Mn₂ZnSnS₄ (space group I4̄), point defect Vac_S, at the chemical potential limit most favorable to the defect
functional: ML-r2SCAN with HSE06 band edges
remark: further charges may be stable
ΔHf (EF = E_VBM + Eg/2): 2.06 eV

InP/In₀.₄₃₇₅Ga₀.₅₆₂₅As interface on ZnTe(001)
functional: ML-HSE06 with spin–orbit coupling
remark: this method failed a lab check
valence band offset Ev(InP) − Ev(In₀.₄₃₇₅Ga₀.₅₆₂₅As): -0.43 eV

amorphous Sc₂₄.₇Si₈.₆Ti₄.₁O₆₂.₅
functional: ML-r2SCAN
remark: a learned potential made the glass
estimated gap with tail states: 3.49 eV

MgS0.375Te0.625/In0.0625Ga0.9375As0.3125Sb0.6875 on InAs0.4375P0.5625(001)
functional: ML-HSE06 with spin–orbit coupling
remark: this method failed a lab check
valence band offset Ev(MgS₀.₃₇₅Te₀.₆₂₅) − Ev(In₀.₀₆₂₅Ga₀.₉₃₇₅As₀.₃₁₂₅Sb₀.₆₈₇₅): -1.35 eV

Y2LaInO5 (space group P21)
functional: ML-r2SCAN+U
electron effective mass: 0.99 m_e

La₈PtP₃Te₄ (space group R3̄m)
functional: ML-r2SCAN
remark: without LO-TO splitting
ω_max(Γ): 226 cm⁻¹

amorphous Si₃₃.₂Al₈.₃O₁₇.₅N₄₀.₉
functional: ML-r2SCAN with HSE06's shift
remark: a learned potential made the glass; this method failed a lab check
estimated Tauc optical gap: 4.90 eV

ZrSe₃(001) [P2₁/m] on an AlN(101̄0) [P6₃mc] substrate
functional: ML-r2SCAN+rVV10
remark: this method failed a lab check
ideal work of separation: 0.50 J/m2

Au(001)/rutile-structured GeO₂(110)
functional: ML-r2SCAN+rVV10
remark: this method failed a lab check
ideal work of separation: 0.89 J/m2

Pnma BaCO3(100) on R-3m Ba3V2O8(0001)
functional: ML-r2SCAN+rVV10
remark: this method failed a lab check
ideal work of separation: 0.71 J/m2

amorphous IGZO (Ga:In:Zn = 73:13:14)
functional: ML-r2SCAN
remark: a learned potential made the glass
static relative permittivity: 12.1

Co₆CuGeRh₂W₇ (space group Cc)
functional: ML-r2SCAN
shear elastic modulus: 125 GPa